Output of a DFT surrogate (not simulated directly).

melt-quenched amorphous (Ta2O5)0.433(WO3)0.425(Nb2O5)0.142 was studied in ML-r²SCAN+rVV10 (remark: a learned potential made the glass), where its Young's modulus equals 63 GPa. VSb3(PO4)6 in No. 43 was studied in ML-r²SCAN+U, with HSE06's ε∞, where its static εr equals 7.0. an amorphous SiO2/HfO2 gate stack with 75% In–25% Ti oxide dipole layer was studied in ML-r2SCAN (remark: a learned potential made the glass; this method failed a lab check; the HfO2 is largely crystalline), where its shift in threshold voltage equals -0.111 V. The (11-1) surface of KMnSe4 in P2/c was studied in ML-r²SCAN+rVV10, where its ionization energy equals 4.91 eV. Within ML-r²SCAN+rVV10, melt-quenched amorphous Si13P4Se70S13 (at.%) (remark: a learned potential made the glass) is found to have a Young's modulus of 11.5 GPa. a NbTe2/Ge(111) Schottky junction was studied in ML-r²SCAN with HSE06 band edges (remark: this method failed a lab check), where its barrier height ΦBn equals 0.53 eV. cubic Cu3B7O13Cl boracite was studied in ML-HSE06, where its predicted E_gap equals 3.53 eV. Within ML-r2SCAN, HfV4Fe5 in No. 123 is found to have a predicted E_gap of 0.00 eV. Within ML-r2SCAN, amorphous As73Al27 oxide (remark: a learned potential made the glass) is found to have a predicted bandgap with tail states of 3.48 eV. Within ML-r²SCAN+rVV10, C22H30CdCl2N10O6S2 in No. 2 is found to have an effective mass of electrons of 9.6 m_e. An isolated Rh solute atom in hafnium in No. 194 was studied in ML-r2SCAN, where its heat of solution with respect to the pure elemental solute equals -0.20 eV. Within ML-r²SCAN+rVV10, melt-quenched amorphous (B2O3)0.597(SiO2)0.235(In2O3)0.084(ZrO2)0.084 (remark: a learned potential made the glass) is found to have a formation energy relative to the pure elements of -2.57 eV/atom. a zircon-type HfSiO4(100)/hexagonal MnTe(10-10) stack was studied in ML-r²SCAN+rVV10 with HSE06 band edges, where its band offset VBM(film) − VBM(substrate) equals -4.22 eV. Si0.09375Ge0.90625/In0.5Al0.25Ga0.25P on GaAs(001) was studied in ML-HSE06+SOC (remark: this method failed a lab check), where its band offset CBM(second layer) − CBM(first layer) equals 0.26 eV. cubic K2SnCl6(111) covered by bcc K(110), fit 3 was studied in ML-r²SCAN+rVV10 with HSE06 band edges (remark: this method failed a lab check), where its barrier height ΦBn equals -0.08 eV. Cs5ZnSiBr3 in No. 129 was studied in ML-r2SCAN, where its E_form equals -1.17 eV/atom.